These calculated values have been blurred a little, so none is exact

Q: What does approximate HSE06 give for Ba on Hf's site next to Mg on Hf's site in monoclinic HfO2 (remark: the host may rearrange around Ba_Hf–Mg_Hf(-2))?
A: The transition level above valence band (-2/-4) is 2.5 eV.